According to ML-r2SCAN with HSE06 band edges, YTe on Ge(110) (remark: this method failed a lab check) has a Schottky barrier Φ_n of 0.65 eV.

At the ML-r²SCAN level, La3 Pt8 Se8 Sr2 Y1 [Pmmm] shows a modulus of rigidity (G) of 30.0 GPa.

At the ML-r2SCAN with HSE06's shift level, amorphous 39.9Y₂O₃·33.6HfO₂·22.4ZrO₂·4.2SiO₂ (remark: a learned potential made the glass; this method failed a lab check) shows an estimated optical gap E_opt from Tauc extrapolation of 5.40 eV.

At the ML-r2SCAN+rVV10 level, a-MgO₀.₁₄₃N₀.₅₇₁ (remark: a learned potential made the glass) shows a tensile modulus of 104 GPa.

According to ML-r²SCAN, the (112) facet of Si6 Ta1 Ti2 [C222] has a work function of 4.24 eV.

According to ML-r²SCAN, Re8VOs [Pm] has a modulus of rigidity (G) of 178 GPa.

At the ML-r2SCAN and r2SCAN+rVV10 level, RbZnBr3 [Cmc21] shows an electronic dielectric constant of 3.01.

At the ML-HSE level, Cl2 I4 Rb2 Tc1 [C2/m] shows an estimated band-gap energy of 1.94 eV.